Surrogate-model predictions

Formula	System	Method	Remark	-2/-4 thermodynamic level (from VBM) [eV]
monoclinic HfO2	Li_Hf substitution beside indium in place of one hafnium atom	surrogate HSE06	shallow levels aren't counted	2.13